In place of calculations or measurements, all entries below give a machine-learned model's estimate of what the named method would yield. Some random noise has been added.

The ML-predicted r2SCAN+rVV10 number for the relaxed work of separation of an interface holding an amount of B equivalent to 0.56 ML between Nb(110) and rock salt-type MgO(001) (remark: this method failed a lab check: a work of adhesion's change between two substrates) is 0.8 J/m².
Property: bulk-to-interface segregation energy; system: an interstitial C atom at the Si(110) face beneath a layer of Be (hcp) (remark: an idealized interface); ML-predicted r2SCAN value: -2.94 eV.
Within ML-predicted r2SCAN, the best-site segregation energy (interface minus semiconductor interior) for the TaNi2Ga/Si(110) interface with the Sc_i defect (remark: an idealized interface) comes to -2.67 eV.
The ML-predicted r2SCAN functional places the relaxed work of separation (cost per unit area of detaching the film, with the impurity on the more favourable face) for RuAl(110) in contact with ruthenium diboride-type RuB2(210) across an interface containing 9.4e14 B atoms per square centimetre (remark: not checked against measurements) at 3.1 J/m².
When GaN with Be on the Ga sublattice sitting right next to the B_i defect is treated with ML-predicted HSE06, the binding energy (neutral pair relative to its separate neutral parts, positive if bound) is 4.5 eV.
ML-predicted HSE06 neutral-state binding energy for the 1NN complex of Pt at an interstitial site with Mg substituting for Ge in SiGe: 3.21 eV.
The segregation energy for C on a host lattice site placed at the RuO2-on-Si(110) interface (remark: an idealized interface), according to ML-predicted r2SCAN, is about -0.6 eV.
Method: ML-predicted HSE06; property: cluster binding energy (isolated neutral vacancy and dopants minus the neutral cluster); structure: a vacancy with one Te and one Si on neighbouring lattice sites in germanium; value: 2.4 eV.
The ML-predicted HSE06 number for the defect-defect binding energy of substitutional B on the Ge site and Be occupying one Ge site on neighbouring sites in germanium (remark: all defects neutral) is -0.17 eV.
Estimated pair binding energy (neutral charge states, negative if unbound) for CdTe (F-43m) containing interstitial W and a single N interstitial as nearest neighbours (ML-predicted HSE06): 5.1 eV.
The interfacial segregation energy that ML-predicted r2SCAN assigns to interstitial Hf at the boundary between Ge(001) and a film of amorphous Lu2O3 (remark: an idealized interface; a learned potential made the glass) is about -5.95 eV.
Method: ML-predicted r2SCAN; property: relaxed work of adhesion; structure: the Ga(010)-on-Y2O3(110) (bixbyite structure) interface carrying 0.50 ML of S (remark: not checked against measurements); value: 1.2 J/m2.
ML-predicted HSE06 puts the pair dissociation energy (energy needed to split the neutral pair into isolated neutral defects) for O substituting for N and the vanadium interstitial in adjacent positions in the GaN lattice at 0.9 eV.
If you need the pair dissociation energy (energy needed to split the neutral pair into isolated neutral defects) for a single Bi atom replacing Ge as a nearest neighbour of interstitial Ni in Ge, ML-predicted HSE06 gives 0.2 eV.
Estimated interface segregation energy for an interface between Ga and Si(110) containing W at an interstitial site (remark: an idealized interface) (ML-predicted r2SCAN): -2.3 eV.
Method: ML-predicted r2SCAN+rVV10; property: film-substrate work of separation (including relaxation, with the impurity remaining on the surface where it is more stable); structure: Sb(0001) on RuB2(110) (ruthenium diboride structure) with Al impurities at 5.3e14 cm⁻² trapped beneath the film (remark: this method has passed no lab check, and failed one on pairs that react); value: 1.19 J/m2.
